Machine-learning estimates, not calculations

SiC (#216), vacancy-mediated vanadium diffusion on the Si sublattice, 3C, q = +1 by ML-estimated r²SCAN → migration barrier 5.64 eV